Estimates for ideal, clean interfaces

InBi(001) grown on VNi3(001) by ML-predicted r2SCAN+rVV10 => work of separation 1.64 J m⁻²
BeO(11-20) grown on BeF2(10-11) by ML-predicted r2SCAN+rVV10 => work of separation 0.66 J m⁻²
FeAl6(001) grown on Cu(111) by ML-predicted r2SCAN+rVV10 => work of separation 2.93 J m⁻²
body-centered cubic W(100) grown on PtSi(011) by ML-predicted r2SCAN+rVV10 => work of separation 4.32 J m⁻²